Estimates, from a fitted model

Columns: ML-estimated formation enthalpy [eV/atom]; ML-estimated characteristic Debye temperature [kelvins]; ML-estimated volume per atom [Å³]; ML-estimated Young modulus [gigapascals]
dysprosium oxide (DyO<sub>2</sub>) -3.36 419 12.64 190
intermetallic BaPr -0.04 127 47.5 22.7
Sc2Ge2Se5 -1.15 244 23.7 61
lithium copper silicide (Li<sub>16.2558</sub>Cu<sub>0.1642</sub>Si<sub>4</sub>) -0.24 503 15.92 51
gadolinium sulfide (Gd<sub>4</sub>S<sub>7</sub>) (P-1, #2) -2.19 294 21.6 99
lithium strontium nitride (LiSrN) (F-43m, #216) -0.58 375 17.05 79
intermetallic Al<sub>1.74</sub>Cu<sub>0.26</sub>Nb -0.42 491 15.80 231
P<sub>2</sub>SiS<sub>2</sub>O<sub>2</sub>F<sub>2</sub> -1.76 205 20.1 16.8
Nd<sub>3</sub>InSiS<sub>8</sub> -1.75 285 22.3 78
Pr2Ti2O7 -3.62 500 12.41 218
intermetallic ScV<sub>2</sub> -0.02 276 17.24 68
CaPbO<sub>3</sub> (calcium metaplumbate) (Pnma, #62) -1.98 387 13.57 146
Zr2Cd2SnF16 -3.23 292 14.91 58
Cs2FeSiS4 -1.22 190 29.0 27.8
CuH<sub>6</sub>MoO<sub>7</sub> -1.23 367 9.77 49.7
Cs2LiSbCl6 -1.75 170 30.2 22.7
Cd0.2Fe0.8O -1.44 411 10.95 134
NaH<sub>3</sub>PdO<sub>5</sub> (Cc, #9) -0.89 360 10.10 58
PH<sub>3</sub> (phosphine) 0.02 235 13.85 9.9
zirconium cobalt oxide (Zr<sub>0.9</sub>Co<sub>0.1</sub>O<sub>1.91</sub>) -3.58 559 11.64 223
Cs8YPb2Cl15 -2.08 133 37.5 17.4
Li<sub>3</sub>FeF<sub>6</sub> (lithium hexafluoroferrate) -2.95 500 10.23 81
GeAs<sub>2</sub>O<sub>4</sub> -1.43 273 15.60 47.4
potassium tantalum hydride (K<sub>2</sub>TaH<sub>6</sub>) (Fm-3m, #225) -0.26 267 13.91 31.6
YS2 -2.00 349 20.4 107
ReH<sub>10</sub>ClO<sub>9</sub> -1.02 264 10.52 20.9
cesium indium chloride (CsInCl<sub>4</sub>) -1.73 136 32.8 14.4
lithium zinc palladium chloride (Li<sub>3</sub>ZnPdCl<sub>9</sub>) -1.41 233 21.2 29.2
Cs<sub>6</sub>NaGdSn<sub>2</sub>Cl<sub>18</sub> -2.04 151 31.7 17.3
Cu<sub>8</sub>GeTe<sub>6</sub> -0.14 211 21.8 59
CaTiS<sub>3</sub> (calcium titanium sulfide) -1.80 369 20.1 85
neodymium gadolinium boride (NdGdB<sub>12</sub>) -0.47 666 9.96 265